Surrogate-model predictions

Within surrogate HSE06, the Si monovacancy as a nearest neighbour of one F atom in an interstitial position in 3C-SiC (remark: shallow levels aren't counted) is found to have a transition level above valence band (+1/0) of 0.5 eV.

Ag occupying one Hf site as a nearest neighbour of Na at a site normally held by Hf in monoclinic HfO2 was studied in estimated HSE06 (remark: shallow levels aren't counted), where its location of ε(-1/-2) above the valence band edge equals 1.05 eV.

The first-neighbour pair formed by an interstitial Mn atom and an extra Ni atom between lattice sites in diamond cubic Si [Fd-3m] was studied in ML-predicted HSE06 (remark: shallow levels aren't counted), where its thermodynamic +1/0 level above the valence band equals 0.94 eV.

Ag at a Zr site next to a F atom occupying an O site in monoclinic ZrO2 was studied in surrogate HSE06 (remark: shallow levels aren't counted), where its transition level for +2/+1 relative to the VBM equals 0.17 eV.

P occupying one O site adjacent to a single Y atom replacing Hf in HfZrO4 [Pc] (an ordered alloy) was studied in ML-HSE06 (remark: shallow levels aren't counted), where its transition level above valence band (+4/+2) equals 2.24 eV.

The 1NN complex of Li occupying one Ge site with a vacant Si site in zinc-blende SiGe [F-43m] (an ordered alloy) was studied in surrogate HSE06 (remark: shallow levels aren't counted), where its -1/-2 level, VBM-referenced equals 0.79 eV.

Within surrogate HSE06, F at an interstitial site adjacent to Zr occupying one Al site in α-Al2O3 (remark: shallow levels aren't counted) is found to have a position of the +2/+1 level above the VBM of 0.24 eV.

Mo on Ga's site next to W on Ga's site in β-Ga2O3 was studied in ML-HSE06 (remark: shallow levels aren't counted), where its ε(+3/+2) − E_V equals 2.05 eV.

Be on the Si site next to a K interstitial in α-quartz SiO2 was studied in ML-HSE06 (remark: shallow levels aren't counted), where its 0/-1 level, VBM-referenced equals 2.08 eV.

Within ML-HSE06, a nearest-neighbor pair of an O vacancy and an As_O substitution in hafnon, HfSiO4 (remark: shallow levels aren't counted) is found to have a thermodynamic charge transition level (+7/+5) from the valence band of 0.52 eV.

The Sc_Ga-Mn_i pair in wurtzite GaN was studied in ML-HSE06 (remark: shallow levels aren't counted), where its E(+3/+2) − E_VBM equals 0.6 eV.

Within surrogate HSE06, a single C atom replacing Ga and the Na-on-Ga substitution side by side in zinc-blende GaAs (remark: shallow levels aren't counted) is found to have a 0/-1 thermodynamic level (from VBM) of 0.2 eV.